crystal & space group & functional & double refraction \\
\hline
InAl(BO$_3$)$_2$ & R$\bar{3}$ & ML-HSE06 & 0.092 \\
Mg$_2$V$_2$O$_7$ (magnesium pyrovanadate) & R$\bar{3}$ & ML-r²SCAN & 0.095 \\